Estimates, from a fitted model

For each compound: ML-estimated thermal conductivity λ [W m⁻¹ K⁻¹]; ML-estimated melting point [K]; ML-estimated linear thermal expansion coefficient [10⁻⁶/K]
LaCrAgPS5: 1.02, 1400, 12.3
CuPbSe: 4.17, 920, 17.9
Ge0.24Sn0.76: 5.4, 590, 7.2
Ba3GaSb3: 0.86, 1300, 15.8
Rb2Ga2Sb3: 1.38, 910, 21.9
Sc1.14Yb0.86Si2O7: 5.1, 2200, 4.0
Rh0.3Ru0.7S1.92: 13.8, 1600, 7.5
Tl6WO6: 0.84, 800, 22.6